Estimates for ideal, clean interfaces

compound, method, remark, ideal work of separation [J m⁻²]
Pm-3m YPt3(111) on R-3 CrCl3(0001), ML-predicted r2SCAN+rVV10, this method failed a lab check: work of separation, 0.56
bcc V(100) on a monoclinic NbSe3(001) substrate, ML-predicted r2SCAN+rVV10, -, 3.33